PuZnRa2O6 [P-3] was studied in ML-r2SCAN, where its shear modulus G equals 44.5 GPa.

Within ML-r2SCAN, Zn3Ba6Ge [P21/m] is found to have an estimated band gap of 0.00 eV.

cubic SrTiO3 (110) covered by proustite Ag3AsS3 (11-20) was studied in ML-r2SCAN+rVV10 with HSE06 band edges, where its valence band offset E_v(film) − E_v(substrate) equals 2.10 eV.

Within ML-r2SCAN+U, Th2Cu2Ce5S16 [Fddd] is found to have a bulk modulus B of 77 GPa.